A fitted model's guesses for known or invented materials:

Within ML-DFT-r2SCAN, Ti2(CN2)N2 [P-3m1] is found to have a mean energy of the longitudinal polar phonons of 78.8 meV.

BiHf8Zr7O32 [Cm, monoclinic] was studied in ML-r2SCAN and HSE06, where its piezoelectric coefficient d33 maximized over crystal orientation equals 6.1 pC/N.